Estimates for ideal, clean interfaces

Compound & Functional & Remark & Work of separation [J/m²] \\
\hline
cubic ZrW$_{2}$(111) deposited on cubic ScRh$_{3}$(111) & ML-estimated r²SCAN+rVV10 & - & 5.4 \\
monoclinic CuAl(11$\bar{2}$) deposited on cubic LaPb$_{3}$(110) & ML-estimated r²SCAN+rVV10 & - & 1.8 \\
orthorhombic Mo$_{2}$C(101) deposited on cubic Ca(111) & ML-estimated r²SCAN+rVV10 & - & 2.5 \\
P6/mmm LaGa2(10-11) on I-42m Cu2ZnSiTe4(110) & ML-estimated r²SCAN+rVV10 & this method failed a lab check: work of separation & 1.1 \\
hexagonal Zn(10$\bar{1}$0) deposited on cubic Ra(100) & ML-estimated r²SCAN+rVV10 & - & 1.1 \\
cubic CuS$_{2}$(100) deposited on cubic ZnAl$_{2}$O$_{4}$(100) & ML-estimated r²SCAN+rVV10 & this method failed a lab check: work of separation & 1.1 \\
rhombohedral Ni$_{3}$C(11$\bar{2}$3) deposited on cubic YbIn(100) & ML-estimated r²SCAN+rVV10 & - & 3 \\
Pb(001)/baddeleyite-structured ZrO$_{2}$(001) interface & ML-estimated r²SCAN+rVV10 & this method failed a lab check: a work of adhesion's change between two substrates & 0.5 \\
cubic NbRh$_{3}$(100) deposited on hexagonal Hf(0001) & ML-estimated r²SCAN+rVV10 & - & 5.9 \\
tetragonal ZrAl$_{3}$(001) deposited on trigonal SnSe$_{2}$(0001) & ML-estimated r²SCAN+rVV10 & this method failed a lab check: work of separation & 1.9 \\
RuAl(110) on Ta-ended TaN(0001) (ε-TaN structure) & ML-estimated r²SCAN+rVV10 & this method has passed no lab check, and failed one on pairs that react & 5.4 \\
orthorhombic TlI(010) deposited on cubic BeS(110) & ML-estimated r²SCAN+rVV10 & - & 0.3 \\
tetragonal Mo$_{5}$Si$_{3}$(110) deposited on cubic V$_{3}$Si(110) & ML-estimated r²SCAN+rVV10 & - & 5.6 \\
cubic Li(110) deposited on tetragonal BaSrTi$_{2}$O$_{6}$(110) [perovskite (100)] & ML-estimated r²SCAN+rVV10 & this method failed a lab check: work of separation & 1.8 \\
R-3m KYS2(0001) on Cmcm La3TaO7(110) & ML-estimated r²SCAN+rVV10 & - & 1.7 \\
cubic YPt$_{3}$(100) deposited on cubic YIr$_{2}$(100) & ML-estimated r²SCAN+rVV10 & - & 4.4 \\
hexagonal Co(10$\bar{1}$1) deposited on orthorhombic ScAlN$_{2}$(100) [wurtzite (11-20)] & ML-estimated r²SCAN+rVV10 & this method failed a lab check: work of separation & 2.4 \\
hexagonal Sc$_{5}$Si$_{3}$(0001) deposited on orthorhombic Pt$_{3}$Ge$_{2}$(101) & ML-estimated r²SCAN+rVV10 & - & 3.7 \\
tetragonal Pa(110) deposited on cubic K$_{2}$Te(111) & ML-estimated r²SCAN+rVV10 & this method failed a lab check: work of separation & 0.7 \\
Cmcm ScGe(001) on P-4m2 HgCdTe2(100) [zincblende (110)] & ML-estimated r²SCAN+rVV10 & this method failed a lab check: work of separation & 1 \\
Mg(0001)/Li$_{2}$O(111) interface & ML-estimated r²SCAN+rVV10 & this method failed a lab check: a work of adhesion's change between two substrates & 0.3 \\
Ag(111) on BeAl2O4(101) (olivine structure) & ML-estimated r²SCAN+rVV10 & this method failed a lab check: a work of adhesion's change between two substrates & 0.8 \\
cubic LaN(100) deposited on cubic Ca$_{2}$Ta$_{2}$O$_{7}$(100) & ML-estimated r²SCAN+rVV10 & - & 1.5 \\
tetragonal LaOBr(001) deposited on hexagonal MoSe$_{2}$(0001) & ML-estimated r²SCAN+rVV10 & - & 0.2 \\